Estimates from a network trained on simulations for known or invented materials.

Task: estimate the ML-r²SCAN result for AuTi2Pd4 (space group R-3m).
Answer: imaginary dielectric function ε2 (interband only) at 0.75 eV 41